Estimates, from a fitted model

# ML-estimated lattice constant a [Å]; ML-estimated mean atomic volume [Å³]
CsK2As (space group #225) = 8.94 36
Sm4PtCo (space group F-43m) = 11.60 26
La2MgO4 (space group #220) = 4.659 13.8
CePt3B0.15Si0.85 (space group #99) = 4.421 17.5
Ce21Fe8Sb7N12 (space group #225) = 7.16 21
Ca3FeN3 (space group #176) = 7.62 16.0
SrZn2Bi2 (space group P-3m1) = 4.617 29
CaNiAs (space group #109) = 4.007 19.5
FeTiTaO6 (space group #136) = 4.580 11.0
Y4P6H3C3O18 (space group I213) = 11.11 14.2
Cr1.96Se2.7Te0.3 (space group #148) = 7.65 20
MnW0.65Mo0.35O4 (space group #88) = 5.261 11.9
YFeNiO4 (space group #227) = 9.28 11.5
LiMgAu2 (space group #225) = 6.003 16.0
BaAgSeF (space group P4/nmm) = 4.335 22
La0.73Pb0.27MnO3 (space group R-3c) = 5.796 12.0
CaFe2Sn2 (space group #139) = 4.335 21
LiCaRe3O12 (space group #176) = 8.38 15.4
Y0.51Er0.49Fe2 (space group #227) = 7.37 16.4
LiCaAs (space group #189) = 6.36 21
Nd(GeS)2 (space group #139) = 4.459 21
HoPt2Sn (space group #225) = 5.027 19.5
NaK3MnBr6 (space group #167) = 11.85 31
Na2MnS2 (space group I41/amd) = 6.79 22